Surrogate-model predictions

We ran ML-predicted r2SCAN+rVV10 on Mo₃Ge(111) on top of KErS₂(0001) (remark: this method failed a lab check: work of separation) and found that its work per unit area to separate the interface into two free surfaces is 0.5 J/m².

We ran ML-predicted r2SCAN+rVV10 on PdCoO₂(0001) on top of AlB₂(0001) and found that its work per unit area to separate the interface into two free surfaces is 5.9 J/m².

We ran ML-predicted r2SCAN+rVV10 on TaO₂(110) on top of tetragonal YSi₂(001) and found that its work per unit area to separate the interface into two free surfaces is 1.3 J/m².

We ran ML-predicted r2SCAN+rVV10 on Fd-3m LuIr2(100) on Ibam Ba2ZnBi2(010) (remark: this method failed a lab check: work of separation) and found that its work per unit area to separate the interface into two free surfaces is 2 J/m².

We ran ML-predicted r2SCAN+rVV10 on P212121 BaGeO3(001) on Pnma MgB4(001) and found that its work per unit area to separate the interface into two free surfaces is 1.4 J/m².

We ran ML-predicted r2SCAN+rVV10 on cubic La(111) on top of SrSiO₃(10-1) (remark: this method failed a lab check: work of separation) and found that its work per unit area to separate the interface into two free surfaces is 1 J/m².

When CuSe₂(001) on top of Li₂CeP₂(10-11) is calculated with ML-predicted r2SCAN+rVV10 (remark: this method failed a lab check: work of separation), the work per unit area to separate the interface into two free surfaces is 1.2 J/m².

When ZrRh₃(100) on top of ZrRu(110) is calculated with ML-predicted r2SCAN+rVV10, the work per unit area to separate the interface into two free surfaces is 4.6 J/m².

When KTaO₃(110) on top of GeSe(001) is calculated with ML-predicted r2SCAN+rVV10, the work per unit area to separate the interface into two free surfaces is 0.8 J/m².

When Be(0001) on top of CsN₃(100) is calculated with ML-predicted r2SCAN+rVV10 (remark: this method failed a lab check: work of separation), the work per unit area to separate the interface into two free surfaces is 0.6 J/m².

We ran ML-predicted r2SCAN+rVV10 on P-3c1 Mg4Ta2O9(0001) on R-3m Bi2Te3(0001) and found that its work per unit area to separate the interface into two free surfaces is 0.4 J/m².

When LaRu₂(110) on top of TaN(10-11) (P-62m) is calculated with ML-predicted r2SCAN+rVV10, the work per unit area to separate the interface into two free surfaces is 3.6 J/m².

When Cmcm YGe(001) on P21/c Pt5Se4(001) is calculated with ML-predicted r2SCAN+rVV10, the work per unit area to separate the interface into two free surfaces is 1.8 J/m².

We ran ML-predicted r2SCAN+rVV10 on TiGa₃(001) on top of Cu₂ZnGeS₄(001) (remark: this method failed a lab check: work of separation) and found that its work per unit area to separate the interface into two free surfaces is 1.9 J/m².

We ran ML-predicted r2SCAN+rVV10 on BiSe₂(10-1) on top of SnSe(100) (Pnma) and found that its work per unit area to separate the interface into two free surfaces is 0.4 J/m².

When P6/mmm NbB2(10-11) on Fm-3m ScSb(100) is calculated with ML-predicted r2SCAN+rVV10, the work per unit area to separate the interface into two free surfaces is 1.9 J/m².

When W₅Si₃(101) on top of ZrH₂(101) is calculated with ML-predicted r2SCAN+rVV10, the work per unit area to separate the interface into two free surfaces is 2.8 J/m².

We ran ML-predicted r2SCAN+rVV10 on MnPt(001) on top of Ca₄As₂O(001) (remark: this method failed a lab check: work of separation) and found that its work per unit area to separate the interface into two free surfaces is 1.5 J/m².

We ran ML-predicted r2SCAN+rVV10 on SrMg(110) on top of BaSiO₃(001) (remark: this method failed a lab check: work of separation) and found that its work per unit area to separate the interface into two free surfaces is 0.7 J/m².

We ran ML-predicted r2SCAN+rVV10 on Th(111) on top of MgO₂H₂(0001) (remark: this method failed a lab check: work of separation) and found that its work per unit area to separate the interface into two free surfaces is 0.5 J/m².

When ZrH₂(101) on top of Mg₂Si(111) is calculated with ML-predicted r2SCAN+rVV10 (remark: this method failed a lab check: work of separation), the work per unit area to separate the interface into two free surfaces is 1.1 J/m².

When α-W(111) on top of cubic C(111) is calculated with ML-predicted r2SCAN+rVV10 (remark: this method failed a lab check: work of separation), the work per unit area to separate the interface into two free surfaces is 5.9 J/m².

When cubic TaN(100) on top of LaSe(100) is calculated with ML-predicted r2SCAN+rVV10, the work per unit area to separate the interface into two free surfaces is 1.2 J/m².

When ZrRh₃(100) on top of CdF₂(111) is calculated with ML-predicted r2SCAN+rVV10 (remark: this method failed a lab check: work of separation), the work per unit area to separate the interface into two free surfaces is 1.6 J/m².

When P-3m1 PtTe2(0001) on Fm-3m Co2MnGe(111) is calculated with ML-predicted r2SCAN+rVV10, the work per unit area to separate the interface into two free surfaces is 2.3 J/m².

We ran ML-predicted r2SCAN+rVV10 on an Al(111) coating on HfN(001) (remark: this method has passed no lab check, and failed one on pairs that react) and found that its reversible work per unit area to separate the interface into two free surfaces is 2.1 J/m².

We ran ML-predicted r2SCAN+rVV10 on ZrTe(11-20) on top of YGe₃(010) and found that its work per unit area to separate the interface into two free surfaces is 1.8 J/m².

When CuTe(001) on top of Y₂SiO₅(10-1) is calculated with ML-predicted r2SCAN+rVV10 (remark: this method failed a lab check: work of separation), the work per unit area to separate the interface into two free surfaces is 0.3 J/m².

When AgScO₂(01-12) on top of AlTaO₄(010) is calculated with ML-predicted r2SCAN+rVV10, the work per unit area to separate the interface into two free surfaces is 1.6 J/m².

When BaAg₅(0001) on top of MnSb(10-10) is calculated with ML-predicted r2SCAN+rVV10, the work per unit area to separate the interface into two free surfaces is 1.3 J/m².

When PtGeSe(100) on top of Ba₃In₂O₆(001) is calculated with ML-predicted r2SCAN+rVV10, the work per unit area to separate the interface into two free surfaces is 1.1 J/m².

When V₃Sb(111) on top of YSF(0001) is calculated with ML-predicted r2SCAN+rVV10 (remark: this method failed a lab check: work of separation), the work per unit area to separate the interface into two free surfaces is 1.7 J/m².